Values estimated by a neural network for possibly hypothetical materials (not first-principles results):

ML-r2SCAN run on magnesium diarsenate [#5] finished: pressure coefficient of the band gap dE_g/dP = 46 meV/GPa
ML-r2SCAN run on Ba2Sr4Sc2Ta3BiO18 [R3] finished: pressure coefficient of the band gap dE_g/dP = -2 meV/GPa